C30H32N6O2 (P-1), (1-10) surface by ML-r2SCAN+rVV10 -> ionization energy 5.12 eV
GaAs/InAs0.5P0.5 on In0.375Al0.625As(001) by ML-HSE06 with spin–orbit coupling (remark: this method failed a lab check) -> electron barrier from the first layer into the second -0.20 eV
SrGa2Sn (Pnma, #62) by ML-DFT-r2SCAN -> predicted band gap 0.00 eV
La6CuSe4 (Cmcm, #63) by ML-DFT-HSE06 -> predicted band gap 0.00 eV
IrMoO5 (I4/mmm, #139) by ML-r2SCAN+rVV10 -> bulk modulus 155 GPa
orthorhombic Ba2ZnBi2(010)/cubic ThN(100) by ML-r2SCAN+rVV10 (remark: this method failed a lab check) -> work of separation 0.87 J/m²
InTaO4 (indium tantalate) (P2/c, #13), point defect V_Ta by ML-DFT-HSE06 (remark: further charges may be stable) -> transition level above valence band (0/-1) 2.19 eV
BiCoO(PO4) (P-1, #2) by ML-r2SCANh -> formation energy -1.94 eV per atom